* film of cubic MgO(100) on cubic AlP(110): ML-r2SCAN+rVV10 with HSE06 band edges VBO (MgO − AlP) -2.00 eV
* Pm-3m SrTiO3(110) on I-42d CuInSe2(110), fit 2: ML-r2SCAN+rVV10 with HSE06 band edges VBO (SrTiO₃ − CuInSe₂) -2.52 eV